ML estimates (not calculations)

Q: What does ML-DFT (r2SCAN) give for ZnGe4O9 [Pm-3m]?
A: The predicted E_gap is 2.46 eV.

Q: What does ML-DFT (r2SCAN) give for HfSiOxNy glass (Hf:Si = 87:13, O:N = 64:36) (remark: a learned potential made the glass)?
A: The static relative permittivity is 20.9.

Q: What does ML-r²SCAN with HSE06 band edges give for an aluminum atom occupying a germanium lattice site (AlGe) in ordered Ge0.1875Si0.8125 [P1, triclinic] (remark: further charges may be stable)?
A: The E(0/-) - E_VBM is 0.02 eV.

Task: estimate the ML-r²SCAN with hybrid band edges result for a-Nb0.9Dy0.1O1.75N0.44/4H-SiC (remark: a learned potential made the glass; this method failed a lab check; 4f levels left out).
Answer: Ec(Nb0.9Dy0.1O1.75N0.44) - Ec(4H-SiC) -0.64 eV

Task: estimate the ML-r²SCAN+rVV10 result for amorphous Si54Fe46 oxynitride with 25% N (remark: a learned potential made the glass).
Answer: ρ 3.53 g/cm³

Task: estimate the ML-DFT (r2SCAN) result for non-crystalline B10Fe71Ta19 (remark: a learned potential made the glass; the modulus is about 15% above a fully relaxed glass's).
Answer: Young's modulus of elasticity 157 GPa

Q: What does ML-r²SCAN+rVV10 give for Te0.62La0.34W0.04O1.87 glass (remark: a learned potential made the glass)?
A: The ΔEf is -2.04 eV per atom.

Task: estimate the ML-RPBE result for Zr5Pu5S14 (001) [C2/m, monoclinic].
Answer: RPBE adsorption energy of N -0.05 eV

Q: What does ML-DFT (r2SCAN) give for an amorphous SiO2–HfO2 dielectric stack whose strontium oxide interlayer contains 10.9×10¹⁴ cations per square centimetre (remark: a learned potential made the glass; this method failed a lab check; the HfO2 is largely crystalline)?
A: The ΔVt is -1.148 V.

Task: estimate the ML-revTPSS result for Fe2Ti3Sb8As3P3 [F-43m, cubic].
Answer: B0 94 GPa

Q: What does ML-DFT (r2SCAN) give for BHfSiOxNy glass (B:Hf:Si = 81:14:5, O:N = 52:48) (remark: a learned potential made the glass)?
A: The static relative permittivity is 6.56.

Task: estimate the ML-DFT (r2SCAN) result for SrB (01-12) [R-3m, rhombohedral].
Answer: surface energy 0.59 J/m²

Task: estimate the ML-r²SCAN with HSE06's shift result for amorphous Ge32Sb63Ag5 (remark: a learned potential made the glass; this method failed a lab check).
Answer: predicted Eg (Tauc) 0.27 eV

Task: estimate the ML-r²SCAN+U result for SiCo(PO4)2 [C2] (at 300 K).
Answer: isotopically pure lattice thermal conductivity 2.49 W/(m K)

Q: What does ML-DFT (r2SCAN) give for TaHf2PN4 [P4/mmm, tetragonal]?
A: The E_f is -1.20 eV per atom.

Q: What does ML-r²SCAN, quasi-harmonic to first order give for ScNi5B2 [Immm]?
A: The average linear CTE at 300 K (r2SCAN) is 10.0 ppm/K.

Task: estimate the ML-DFT-PBEsol result for Er5Cr3Sb5 [R-3].
Answer: electrical resistivity at 300 K 102 μΩ cm

Task: estimate the ML-DFT (r2SCAN) result for RhPdSr2Ge2 [P-4m2, tetragonal].
Answer: E_f -0.74 eV per atom

Task: estimate the ML-r²SCAN+U result for Sr8AlV3O16 [C2/m] (at 300 K).
Answer: isotopically pure lattice thermal conductivity 3.08 W/(m K)

Task: estimate the ML-r²SCAN with hybrid band edges result for a-Zr0.9P0.1O2.05/4H-SiC (remark: a learned potential made the glass; this method failed a lab check).
Answer: Ec(Zr0.9P0.1O2.05) - Ec(4H-SiC) 0.58 eV

Task: estimate the ML-hybrid DFT (HSE06) result for ordered Y2W2.25Mo0.75O12 [R3, rhombohedral].
Answer: electronic dielectric constant 2.78

Task: estimate the ML-DFT (r2SCAN) result for AgTa2MgN4 [P-6m2, hexagonal].
Answer: predicted E_gap 0.00 eV

Task: estimate the ML-r²SCAN+U result for Gd2W3O12 (gadolinium tungstate) [Pc, monoclinic].
Answer: predicted E_gap 4.22 eV

Task: estimate the ML-hybrid DFT (HSE06) result for Zn3Fe2In4Te12 [I-42m].
Answer: predicted E_gap 1.31 eV

Task: estimate the ML-HSE06 + SOC result for a Ge0.34375Si0.65625/Ge0.375Si0.625 heterostructure (substrate: InAs(110)) (remark: this method failed a lab check).
Answer: Ev(Si0.65625Ge0.34375) - Ev(Si0.625Ge0.375) -0.01 eV

Q: What does ML-DFT (r2SCAN) give for PdBe2Br6 [Pmna, orthorhombic]?
A: The B0 is 8.5 GPa.

Q: What does ML-DFT (r2SCAN) give for ordered Cs0.5Rb0.5Hf2Zr2N5 (111) [P2/m, monoclinic]?
A: The vacuum work function is 1.87 eV.

Task: estimate the ML-r²SCAN+rVV10 result for P63/mmc CrSb(10-11) on Pnma SnSe(100) (remark: this method failed a lab check).
Answer: work of separation (WoS) 1.21 J/m²

Q: What does ML-r²SCAN+rVV10 give for the Bi (01-12)/ZrSe2 monolayer junction?
A: The ideal work of separation (unrelaxed) is 0.37 J/m².

Q: What does ML-r²SCAN with HSE06's shift give for As17Sb32Te51 glass (remark: a learned potential made the glass; this method failed a lab check)?
A: The predicted Eg (Tauc) is 0.62 eV.

Q: What does ML-DFT (r2SCAN) give for SrSnP2O8 [C2/c, monoclinic]?
A: The elastic shear modulus is 45.3 GPa.

Q: What does ML-r²SCAN+rVV10 with HSE06 band edges give for tetragonal CuInSe2 (110) covered by tetragonal Cu2WS4 (001)?
A: The Ev(Cu2WS4) - Ev(CuInSe2) is -1.07 eV.